Formula; Space group; Functional; Surface energy σ [J/m2]
(100)-oriented TiV₃C₃ surface; I4₁32; ML-PBEsol; 2.21